Machine-learning estimates, not calculations

Q: What does surrogate r2SCAN give for migration of interstitial niobium in ZrO2 (space group P21/c) (monoclinic, charge +2)?
A: The diffusion barrier is 2.57 eV.